Output of a DFT surrogate for possibly hypothetical materials

[ML-r2SCAN with HSE06 band edges] WC on SiGe(110) (remark: this method failed a lab check): Schottky barrier height for electrons = 0.60 eV
[ML-r2SCAN with HSE06 band edges] Sc₅Si₃–3C-SiC (001) interface (remark: this method failed a lab check): Schottky barrier height for electrons = 0.25 eV
[ML-r2SCAN with HSE06 band edges] ZrC–diamond (110) interface (remark: this method failed a lab check): Schottky barrier height for electrons = 4.23 eV
[ML-r2SCAN with HSE06 band edges] HfAl₃–ZnSe (001) interface (remark: this method failed a lab check): Schottky barrier height for electrons = 0.77 eV
[ML-r2SCAN with HSE06 band edges] TiC–AlN (0001) interface (remark: this method failed a lab check): Schottky barrier height for electrons = 3.20 eV
[ML-r2SCAN with HSE06 band edges] CaAl₂–6H-SiC (000-1) interface (remark: this method failed a lab check): Schottky barrier height for electrons = 1.69 eV
[ML-r2SCAN with HSE06 band edges] Ni₂In–CdS (10-10) interface (remark: this method failed a lab check): Schottky barrier height for electrons = 0.26 eV
[ML-r2SCAN with HSE06 band edges] EuSi₂–Si (110) interface, with Ge segregation (remark: this method failed a lab check): Schottky barrier height for electrons = 0.58 eV